{"formula": "SrAu2Si2(112) surface", "sg": "P4/nmm", "xc": "ML-RPBE", "energy of adsorption of OOH (GGA-RPBE) [eV]": 2.51}
{"formula": "Mn3B2(101) surface", "sg": "P4/mbm", "xc": "ML-RPBE", "H adsorption energy (RPBE) [eV]": -0.56}
{"formula": "DyPd4In4(10-10) surface", "sg": "P63/mmc", "xc": "an ML model of the study of adsorption in HSE06+D4 (starting from r2SCAN's structures)", "O adsorption energy (HSE06+D4) [eV]": -1.06}
{"formula": "MgSnSbAs(010) surface", "sg": "Cc", "xc": "ML-RPBE", "H adsorption energy (RPBE) [eV]": 0.11}
{"formula": "La6GeTe5(01-14) surface", "sg": "P-3m1", "xc": "ML-RPBE", "H adsorption energy (RPBE) [eV]": -0.08}
{"formula": "Ca4Cd2As2Te3", "sg": "P-3m1", "case": "(0001) surface", "xc": "an ML model of the study of adsorption in HSE06 (starting from r2SCAN's structures)", "HSE06 adsorption energy of H [eV]": 1.14}
{"formula": "BaYCr2Co4Rh2", "sg": "P3m1", "case": "(0001) surface", "xc": "ML-RPBE", "N adsorption energy (RPBE) [eV]": 0.05}
{"formula": "VCo6Al5(150) surface", "sg": "Cmmm", "xc": "ML-RPBE", "H adsorption energy (RPBE) [eV]": -0.62}
{"formula": "Au3Si(110) surface", "sg": "P42/n", "xc": "ML-RPBE", "H adsorption energy (RPBE) [eV]": 0.04}
{"formula": "Mg16Al12P(11-20) surface", "sg": "R3m", "xc": "ML-RPBE", "H adsorption energy (RPBE) [eV]": -0.18}
{"formula": "Ni5N4(110) surface", "sg": "I4/m", "xc": "ML-RPBE", "energy of adsorption of CO (GGA-RPBE) [eV]": -0.90}
{"formula": "TbB4", "sg": "P4/mbm", "case": "(310) surface", "xc": "ML-RPBE", "energy of adsorption of CH3 (GGA-RPBE) [eV]": -0.27}
{"formula": "Sc4IrZn3(001) surface", "sg": "P4/mmm", "xc": "ML-RPBE", "energy of adsorption of CO (GGA-RPBE) [eV]": -2.60}
{"formula": "Ti2NbH7(11-20) surface", "sg": "P-3m1", "xc": "an ML model of the study of adsorption in HSE06 (starting from r2SCAN+rVV10's structures)", "adsorption energy E_ads of CO calculated with the HSE06 hybrid functional [eV]": -1.64}
{"formula": "Ba2CdNpO6", "sg": "P21/c", "case": "(010) surface", "xc": "ML-DFT (r2SCAN)", "ΔE_H* (r2SCAN) [eV]": -0.87}
{"formula": "MgNi35Ag22Ge6(001) surface", "sg": "Cmmm", "xc": "ML-RPBE", "H adsorption energy (RPBE) [eV]": 0.06}
{"formula": "LaIrSi2(10-1) surface", "sg": "P-1", "xc": "ML-DFT (r2SCAN)", "DFT-r2SCAN OOH adsorption energy [eV]": 1.81}
{"formula": "La2MgIn3", "sg": "Fmmm", "case": "(001) surface", "xc": "ML-DFT (r2SCAN)", "DFT-r2SCAN CO adsorption energy [eV]": -1.66}
{"formula": "Ta4Os5Rh(510) surface", "sg": "C2/m", "xc": "ML-RPBE", "H adsorption energy (RPBE) [eV]": -0.76}
{"formula": "Sc2OsRh(110) surface", "sg": "Fm-3m", "xc": "ML-DFT (r2SCAN)", "DFT-r2SCAN CH3 adsorption energy [eV]": -0.25}
{"formula": "MnPt2Ga2(110) surface", "sg": "Pmmn", "xc": "ML-RPBE", "S adsorption energy (RPBE) [eV]": -0.87}
{"formula": "HfTa2Te6(001) surface", "sg": "C2/m", "xc": "an ML model of the study of adsorption in HSE06 (starting from r2SCAN's structures)", "HSE06 adsorption energy of H [eV]": 0.52}
{"formula": "Th7WSi16(201) surface", "sg": "P222", "xc": "ML-RPBE", "N adsorption energy (RPBE) [eV]": -1.28}
{"formula": "Ru13Ti3(221) surface", "sg": "Pm-3m", "xc": "an ML model of the study of adsorption in HSE06 (starting from r2SCAN+rVV10's structures)", "adsorption energy E_ads of CO calculated with the HSE06 hybrid functional [eV]": -2.39}
{"formula": "GaTe3(0001) surface", "sg": "P-3m1", "xc": "ML-RPBE", "O adsorption energy (RPBE) [eV]": 1.64}
{"formula": "PMoO4(001) surface", "sg": "Pbcn", "xc": "an ML model of the study of adsorption in HSE06+D4 (starting from r2SCAN's structures)", "adsorption energy E_ads of NH3 calculated using HSE06 with the D4 dispersion correction [eV]": -1.79}
{"formula": "Sn4Cu2O(111) surface", "sg": "Fd-3m", "xc": "an ML model of the study of adsorption in HSE06 (starting from r2SCAN's structures)", "adsorption energy E_ads of CO calculated with the HSE06 hybrid functional [eV]": -0.51}
{"formula": "La3Ni7Rh2", "sg": "R-3m", "case": "(0001) surface", "xc": "ML-DFT (r2SCAN)", "DFT-r2SCAN CH3 adsorption energy [eV]": 0.13}
{"formula": "Mg(0001) surface", "sg": "P63/mmc", "xc": "an ML model of the study of adsorption in HSE06 (starting from r2SCAN's structures)", "HSE06 adsorption energy of H [eV]": -0.07}
{"formula": "V2MoPd4Au18(11-20) surface", "sg": "R3m", "xc": "an ML model of the study of adsorption in HSE06+D4 (starting from r2SCAN's structures)", "adsorption energy E_ads of CO calculated using HSE06 with the D4 dispersion correction [eV]": -1.41}
{"formula": "Hf5NbS8(110) surface", "sg": "Pm", "xc": "an ML model of the study of adsorption in HSE06+D4 (starting from r2SCAN's structures)", "N adsorption energy (HSE06+D4) [eV]": -1.85}
{"formula": "Sr2Au2BiP(0001) surface", "sg": "P-6m2", "xc": "ML-RPBE", "energy of adsorption of OH (GGA-RPBE) [eV]": -1.45}